Estimates, from a fitted model

# ML-estimated energy gap [eV]; ML-estimated bulk modulus B [gigapascals]
Na₂.₈Ag₀.₂PS₄ [P4̄2₁c], 3.36 28
Sr₈.₀₀₇Ge₂.₀₄₃Dy₀.₀₁Bi₇.₉₃₉Se₂₄, 0.70 41
BOF₀.₉₂Cl₀.₀₈ [P4/nmm], 8.50 22
Ta0.06V0.94Bi24O41, 3.06 60
NaBa₂GaS₄, 3.47 42
Ta₂CuPb₃O₉, 2.43 100
GdTe₆As₅, 0.65 43
AlH6S4Br [C2/c], 4.45 11
Na₂Ga₂SiS₆, 3.64 29
Li₂PtTeO₆, 2.66 100
MgSnAs2, 1.11 54
Mg₀.₁Zn₁.₉BrN, 3.21 73
Cs₂AgBiBr₄.₅₂I₁.₄₈, 2.17 22
Al₂PbSiSe₆, 2.29 33
Ca₂P₀.₉Ta₀.₁N₃, 3.56 120
KBiSb2Se6 [P21], 1.00 24